ML-r²SCAN+rVV10 with HSE06 band edges predicts that P21/c MoO2(010) on P4/nmm ZnHI(001) (remark: this method failed a lab check) has an electron barrier of 2.8 eV.